Throughout this document, values are a machine-learned model's estimates of what the named functional would produce, not calculations or measurements. Some random noise has been added.

When one Bi atom in place of a host Si atom at the Mo3Ge/Si(111) interface (remark: an idealized interface) is treated with ML-r2SCAN, the best-site segregation energy is about -0.86 eV.
Evaluating the segregation energy (final minus initial energy as the dopant leaves the semiconductor interior for the best interface site) for the Ti interstitial at the interface between a-TaYO4 and Si(001) (remark: an idealized interface; a learned potential made the glass) with ML-r2SCAN gives -0.28 eV.
The ML-r2SCAN value of the segregation energy per atom (most stable interface position minus a position inside the semiconductor) for a substitutional S atom at an interface site in the Ti/Si(001) stack (remark: an idealized interface) is -2.33 eV.
For reference, the ML-r2SCAN best-site segregation energy for the V5Si3 (relaxed from COD 1539602)/Ge(001) heterointerface hosting substitutional N on the Ge site (remark: an idealized interface) is -4.1 eV.
Modelling the Zr_i defect at the interface of Cu3Se2 on Si(001) (remark: an idealized interface) with ML-r2SCAN, one finds that the segregation energy per atom (most stable interface position minus a position inside the semiconductor) is -2.7 eV.
